Estimates for ideal, clean interfaces

Bi2Te2S(0001)/GaSb(111)B by ML-r²SCAN+rVV10 → work of separation 0.34 J/m2
P63/mmc AgAlO2(10-10) on Fm-3m SrF2(110) by ML-r²SCAN+rVV10 → work of separation 0.64 J/m2
Zn(0001)/CoSi2(110) by ML-r²SCAN+rVV10 → work of separation 2.13 J/m2
Imma BaAg2(011) on Pnma Li3PO4(100) by ML-r²SCAN+rVV10 (remark: this method failed a lab check: work of separation) → work of separation 0.57 J/m2
WN(10-10)/Pb2O3(10-2) by ML-r²SCAN+rVV10 (remark: this method failed a lab check: work of separation) → work of separation 1.01 J/m2
W2C(111)/VNi3(001) by ML-r²SCAN+rVV10 → work of separation 5.12 J/m2
Ca(111)/WC(10-11) by ML-r²SCAN+rVV10 → work of separation 2.37 J/m2
LiTa3O8(110)/cubic CdS(110) by ML-r²SCAN+rVV10 → work of separation 0.31 J/m2
LaRh(010)/Nb3Pt(100) by ML-r²SCAN+rVV10 → work of separation 2.9 J/m2
ZrSi(001)/SrMoO4(112) by ML-r²SCAN+rVV10 (remark: this method failed a lab check: work of separation) → work of separation 1.1 J/m2
NaHF2(01-12)/AlInAs2(100) [zincblende (110)] by ML-r²SCAN+rVV10 → work of separation 0.58 J/m2
Fm-3m KI(110) on Cmc21 BaMgF4(010) by ML-r²SCAN+rVV10 → work of separation 0.35 J/m2
MoSi2(101)/RbSmS2(10-14) by ML-r²SCAN+rVV10 (remark: this method failed a lab check: work of separation) → work of separation 1.04 J/m2
Cu(111)/Hf-ended SrHfO3(010) stack by ML-r²SCAN+rVV10 (remark: this method failed a lab check: a work of adhesion's change between two substrates) → work of separation 1.18 J/m2
R-3m CuRhO2(10-14) on I4/mmm Ba2ZnN2(110) by ML-r²SCAN+rVV10 → work of separation 1.54 J/m2
Cmcm FeAl6(100) on P63/mmc Tl(10-11) by ML-r²SCAN+rVV10 → work of separation 1.11 J/m2